# Values estimated by a neural network for materials that may not exist (not simulated directly)

ML-r2SCAN+rVV10 run on Pm-3m PrCd(100)/F-43m SiGe(110) junction, fit 2 finished: interface dipole potential = -2.06 eV
ML-r2SCAN run on Ca-Y-Au compound Ca2Y2Au3 in No. 166 finished: optical reflectivity R at 450 nm = 40.9 %
ML-r2SCAN run on Mn-Co-Au compound Mn11Co3Au6 in No. 99 finished: interband contribution to ε2 at 0.75 eV = 39.3
ML-r2SCAN+rVV10 run on Mg2InAgTe3Se in No. 121 finished: maximum phonon wavenumber = 296 cm-1
ML-r2SCAN+rVV10 run on melt-quenched amorphous 88.3SiO2–11.7Y2O3 (mol%) (remark: a learned potential made the glass) finished: average coordination number of the cations = 4.42
ML-r2SCAN run on Y4O5Cl2 in No. 108 finished: electron polaron binding energy Ep = 147 meV
ML-r2SCAN run on Cu2Ga2Al in P-3m1 finished: solar absorptance of an opaque sample = 31.2 %
ML-r2SCAN+rVV10 run on Cs4GeSiS6 in No. 8 finished: electron effective mass along c = 1.63 m_e
ML-r2SCAN run on NiCa3Ti4 in P4/mmm finished: crystal density = 3.08 g/cm3
ML-HSE06 run on YVRh2Sb2 in Pmn21 finished: predicted smallest direct gap including spin–orbit coupling (SOC) = 1.12 eV
ML-r2SCAN+U run on Na3Co2SbO6 in No. 12 finished: DOS-weighted average phonon frequency ωav = 322 cm-1
ML-r2SCAN run on lanthanum zirconium titanium nitride (LaZrTiN3) in No. 11 finished: bulk-to-shear modulus ratio = 1.78
ML-r2SCAN+U run on zinc scandium tungsten oxide (ZnScW3O8) in No. 9, at 300 K finished: lattice thermal conductivity along the c axis = 6.5 W m-1 K-1
ML-r2SCAN+SOC run on magnesium cadmium telluride (MgCdTe2) in No. 122 finished: valence-band spin splitting = 0.00 meV
ML-r2SCAN run on chromium rhodium carbide (Cr2RhC) in No. 194 finished: Weiss temperature = -644 K
ML-r2SCAN run on SrLaInWN4 in No. 61 finished: c-axis hole effective mass = 1.70 m_e